Surrogate-model predictions

When Ruddlesden-Popper Ba<sub>2</sub>ZrS<sub>4</sub>(001) on cubic cesium lead fluoride (110) is calculated with ML-estimated r²SCAN+rVV10, the work of separation is 0.43 J/m². When cubic niobium carbide (100) on tetragonal iron palladium (101) is calculated with ML-estimated r²SCAN+rVV10, the work of separation is 2.59 J/m². When NiAs-type rhodium monotelluride (10-10) on orthorhombic Ba<sub>3</sub>P<sub>4</sub>(010) is calculated with ML-estimated r²SCAN+rVV10 (remark: this method failed a lab check: work of separation), the work of separation is 0.89 J/m². We ran ML-estimated r²SCAN+rVV10 on fcc gold(110) on orthorhombic scandium monogermanide (111) and found that its work of separation is 2.23 J/m².